Estimates for ideal, clean interfaces

At the ML-r2SCAN+rVV10 level, Pm-3m TbHg(110) on Cmce Ga(111) shows an interface separation energy of 2.05 J m-2. According to ML-r2SCAN+rVV10, P42/mnm CoF2(100) on Pnma SrTa2O6(100) has an interface separation energy of 1.2 J m-2. At the ML-r2SCAN+rVV10 level, hexagonal manganese telluride (10-10) grown on orthorhombic strontium hydride (011) shows an interface separation energy of 1.05 J m-2. At the ML-r2SCAN+rVV10 level, tetragonal Na2HgO2 (110) grown on tetragonal Ba4As2O (110) shows an interface separation energy of 0.53 J m-2. At the ML-r2SCAN+rVV10 level, orthorhombic zirconium pentatelluride (010) grown on rhombohedral PtTe (0001) shows an interface separation energy of 0.3 J m-2. At the ML-r2SCAN+rVV10 level, cubic trivanadium silicide (110) grown on cubic BaNbO3 (110) shows an interface separation energy of 2.68 J m-2. According to ML-r2SCAN+rVV10, orthorhombic ZrPtGe (100) grown on tetragonal copper tungsten sulfide (001) (remark: this method failed a lab check: work of separation) has an interface separation energy of 2.09 J m-2. At the ML-r2SCAN+rVV10 level, P63/mcm Y5Si3(0001) on P-3m1 Ag2BaS2(0001) (remark: this method failed a lab check: work of separation) shows an interface separation energy of 2.51 J m-2. According to ML-r2SCAN+rVV10, cubic MgCu2 (100) grown on cubic boron arsenide (110) (remark: this method failed a lab check: work of separation) has an interface separation energy of 2.19 J m-2. At the ML-r2SCAN+rVV10 level, a zirconium (0001)/Mo-terminated strontium molybdate(IV) (001) (cubic perovskite structure) stack (remark: this method has passed no lab check, and failed one on pairs that react) shows a work of interfacial separation per unit area of 3.74 J m-2. According to ML-r2SCAN+rVV10, tetragonal calcium molybdate (001) grown on silica (100) [I-42d] has an interface separation energy of 1.68 J m-2. At the ML-r2SCAN+rVV10 level, hexagonal niobium nitride (10-11) grown on orthorhombic cobalt monoboride (110) shows an interface separation energy of 4.43 J m-2.